Surrogate-model predictions

formula & symmetry & system & theory & remark & result \\
\hline
alpha-quartz SiO2 & P3221 & interstitial Na next to interstitial O & estimated HSE06 & - & E$_{bind}$ (($\mathrm{Na_{i}}$–$\mathrm{O_{i}}$)$^{×}$ formed from $\mathrm{Na_{i}}^{•}$ + $\mathrm{O_{i}}$′, positive = bound) 1.59 eV \\
GaAs (gallium arsenide) & - & $\mathrm{Ca_{Ga}}$-$\mathrm{Ga_{As}}$ pair & ML-HSE06 & - & E$_{bind}$ (($\mathrm{Ca_{Ga}}$–$\mathrm{Ga_{As}}$)′ formed from $\mathrm{Ca_{Ga}}$′ + $\mathrm{Ga_{As}}^{×}$, positive = bound) 0.37 eV \\
2H-MoS2 & P63/mmc & Hf on Mo's site next to O on S's site & ML-predicted HSE06 & shallow levels aren't counted & E(1-/2-) - E$_{VBM}$ 0.67 eV \\
zinc-blende boron arsenide & No. 216 & hydrogen interstitial migration, singly positive & ML-predicted HSE06 & - & migration barrier 0.67 eV \\
4H-silicon carbide & No. 186 & $\mathrm{I_{Si}}$-$\mathrm{P_{Si}}$ pair & ML-predicted HSE06 & shallow levels aren't counted & E(0/1-) - E$_{VBM}$ 2.8 eV \\
AlN (aluminum nitride) & - & $\mathrm{Be_{Al}}$-$\mathrm{Ga_{N}}$ pair & surrogate HSE06 & - & E$_{bind}$ (($\mathrm{Be_{Al}}$–$\mathrm{Ga_{N}}$)′ formed from $\mathrm{Be_{Al}}$′ + $\mathrm{Ga_{N}}^{×}$, positive = bound) 0.85 eV \\
bixbyite indium oxide & - & $\mathrm{Sc_{In}}$-$\mathrm{Zn_{In}}$ pair & ML-predicted HSE06 & shallow levels aren't counted & E(0/1-) - E$_{VBM}$ 0.99 eV \\
alpha-alumina & No. 167 & $\mathrm{Cl_{O}}$-$\mathrm{N_{i}}$ pair & ML-predicted HSE06 & shallow levels aren't counted & E(1+/0) - E$_{VBM}$ 3.01 eV \\